# Surrogate-model predictions for real and hypothetical materials

[ML-r2SCAN+rVV10 with HSE06 band edges] film of MoB₂ (011̄2) on InN (0001)A, fit 2 (remark: this method failed a lab check): Ec − EF at the interface = -0.6 eV
[ML-r2SCAN+rVV10 with HSE06 band edges] film of YSi (010) on Sc₂O₂S (0001) (remark: this method failed a lab check): Ec − EF at the interface = 0.3 eV
[ML-r2SCAN+rVV10 with HSE06 band edges] Pm-3m TaIr3(110) on F-43m InAs(110) (remark: this method failed a lab check): Ec − EF at the interface = -0.3 eV
[ML-r2SCAN+rVV10 with HSE06 band edges] film of Hf₂Te (100) on CeO₂ (110) (remark: this method failed a lab check): Ec − EF at the interface = 0.7 eV
[ML-r2SCAN+rVV10 with HSE06 band edges] P-6m2 WN(10-10) on P4/nmm WO3(001) (remark: this method failed a lab check): Ec − EF at the interface = -0.7 eV
[ML-r2SCAN+rVV10 with HSE06 band edges] film of SrAg₅ (0001) on SrN₂O₆ (100) (remark: this method failed a lab check): Ec − EF at the interface = 0.6 eV
[ML-r2SCAN+rVV10 with HSE06 band edges] film of DyH₂ (110) on LaFeO₃ (100) (remark: this method failed a lab check; 4f levels left out): Ec − EF at the interface = 0.9 eV
[ML-r2SCAN+rVV10 with HSE06 band edges] I4/mcm Ta2Ni(211) on Pnma LaYO3(110) (remark: this method failed a lab check): Ec − EF at the interface = 2.3 eV